- YGa$_{3}$O$_{6}$ [P4$_{2}$/nmc, #137]: ML-r2SCAN hole mass 3.4 m_e
- Ni$_{3}$CoPtO$_{6}$ [C2/c, #15]: ML-r2SCAN+U hole mass 3.3 m_e